Estimates, from a fitted model

Table. ML-estimated Poisson ratio.
Ag3Ge | 0.37
CuCdCrSe3 | 0.33